Estimates from a network trained on simulations for real and hypothetical materials (not first-principles results).

F16Ga2Sr5 (No. 225), Sr interstitial; ML-DD-RSH-CAM (remark: further charges may be stable); transition level above valence band (+1/0) 8.97 eV
ordered Hg0.5Zn0.5Se (No. 33), Cr replacing Zn; ML-HSE06 (remark: further charges may be stable); transition level above valence band (+1/0) 0.54 eV
LaP3Si (No. 14), O replacing P; ML-DD-RSH-CAM (remark: further charges may be stable); transition level above valence band (+1/0) 1.20 eV
Bi2Mo3O12 (P21/c), interstitial H; ML-HSE06 (remark: further charges may be stable); transition level above valence band (+1/0) 2.86 eV
Mo2RuSe4 (No. 2), N replacing Se; ML-r2SCAN with HSE06 band edges (remark: further charges may be stable); transition level above valence band (+1/0) 0.12 eV
SiSeS (C2/m), Sb on Se's site; ML-r2SCAN+rVV10 with HSE06 band edges (remark: further charges may be stable); transition level above valence band (+1/0) 1.01 eV
stannite-type CuGaS4Zn2, Fe replacing Zn; ML-HSE06 (remark: further charges may be stable); transition level above valence band (+1/0) 0.29 eV
As2LiYZn (No. 156), missing As atom; ML-r2SCAN with HSE06 band edges (remark: further charges may be stable); transition level above valence band (+1/0) 0.90 eV